Estimated by a model fitted to DFT

Q: What does surrogate r2SCAN+rVV10 give for hexagonal niobium disilicide (10-10) on cubic hafnium nitride (100)?
A: The work of separation is 2.71 J/m².